Surrogate-model predictions for known or invented materials (not calculations):

1. amorphous Si41Al32Ti27 oxynitride with 8% N: ML-r²SCAN+rVV10 (remark: a learned potential made the glass) mass density ρm 2.95 g cm⁻³
2. melt-quenched amorphous (MgO)₀.₇₁₈(Bi₂O₃)₀.₂₈₂: ML-r²SCAN+rVV10 (remark: a learned potential made the glass) mass density ρm 6.34 g cm⁻³
3. melt-quenched amorphous (SnO₂)₀.₅₃(MgO)₀.₄₇: ML-r²SCAN+rVV10 (remark: a learned potential made the glass) mass density ρm 5.36 g cm⁻³
4. a-SiBaOx (Si:Ba = 57:43): ML-r²SCAN+rVV10 (remark: a learned potential made the glass) mass density ρm 4.01 g cm⁻³
5. amorphous Ni50Ti26Ba24 oxide: ML-r²SCAN+rVV10 (remark: a learned potential made the glass) mass density ρm 5.06 g cm⁻³
6. amorphous Hf73Ta15Al12 oxide: ML-r²SCAN+rVV10 (remark: a learned potential made the glass) mass density ρm 8.73 g cm⁻³
7. melt-quenched amorphous (SiO₂)₀.₅₂(GeO₂)₀.₂₉(WO₃)₀.₁₉: ML-r²SCAN+rVV10 (remark: a learned potential made the glass) mass density ρm 3.41 g cm⁻³
8. amorphous Si81B9Co10: ML-DFT (r2SCAN) (remark: a learned potential made the glass) mass density ρm 4.03 g cm⁻³
9. melt-quenched amorphous Ti₅₈Ge₂₄Se₁₈ (at.%): ML-r²SCAN+rVV10 (remark: a learned potential made the glass) mass density ρm 5.21 g cm⁻³
10. melt-quenched amorphous Ca₁₈P₁₂Te₇₀ (at.%): ML-r²SCAN+rVV10 (remark: a learned potential made the glass) mass density ρm 4.98 g cm⁻³
11. melt-quenched amorphous Ge₂₂As₄Te₂₄S₅₀ (at.%): ML-r²SCAN+rVV10 (remark: a learned potential made the glass) mass density ρm 3.61 g cm⁻³
12. melt-quenched amorphous (TeO₂)₀.₈₅₇(Ta₂O₅)₀.₁₄₃: ML-r²SCAN+rVV10 (remark: a learned potential made the glass) mass density ρm 6.07 g cm⁻³
13. melt-quenched amorphous Si₆₃As₁₇Se₂₀ (at.%): ML-r²SCAN+rVV10 (remark: a learned potential made the glass) mass density ρm 3.37 g cm⁻³
14. melt-quenched amorphous (SiO₂)₀.₈₅₁(B₂O₃)₀.₁₄₉: ML-r²SCAN+rVV10 (remark: a learned potential made the glass) mass density ρm 2.11 g cm⁻³
15. melt-quenched amorphous (Nb₂O₅)₀.₄₀₈(SrO)₀.₅₉₂: ML-r²SCAN+rVV10 (remark: a learned potential made the glass) mass density ρm 4.56 g cm⁻³
16. melt-quenched amorphous In₃₄Te₆₆ (at.%): ML-r²SCAN+rVV10 (remark: a learned potential made the glass) mass density ρm 5.71 g cm⁻³
17. melt-quenched amorphous (SiO₂)₀.₇₈(B₂O₃)₀.₁₁₆(Al₂O₃)₀.₁₀₄: ML-r²SCAN+rVV10 (remark: a learned potential made the glass) mass density ρm 2.21 g cm⁻³
18. melt-quenched amorphous (K₂O)₀.₃₆₁(SnO₂)₀.₆₃₉: ML-r²SCAN+rVV10 (remark: a learned potential made the glass) mass density ρm 4.58 g cm⁻³
19. amorphous Mo52P24Te17Ba7 oxide: ML-r²SCAN+rVV10 (remark: a learned potential made the glass) mass density ρm 4.55 g cm⁻³
20. melt-quenched amorphous Sc₄₁Ge₆Se₅₃ (at.%): ML-r²SCAN+rVV10 (remark: a learned potential made the glass) mass density ρm 4.34 g cm⁻³
21. melt-quenched amorphous As₃₃Se₁₃S₅₄ (at.%): ML-r²SCAN+rVV10 (remark: a learned potential made the glass) mass density ρm 3.21 g cm⁻³
22. amorphous La88Al10Hf2 oxide: ML-r²SCAN+rVV10 (remark: a learned potential made the glass) mass density ρm 6.09 g cm⁻³
23. melt-quenched amorphous Si₈Sb₁₀Te₈₂ (at.%): ML-r²SCAN+rVV10 (remark: a learned potential made the glass) mass density ρm 5.49 g cm⁻³
24. melt-quenched amorphous Al₀.₇₈B₀.₂₂O₀.₆N₀.₆: ML-r²SCAN+rVV10 (remark: a learned potential made the glass) mass density ρm 2.90 g cm⁻³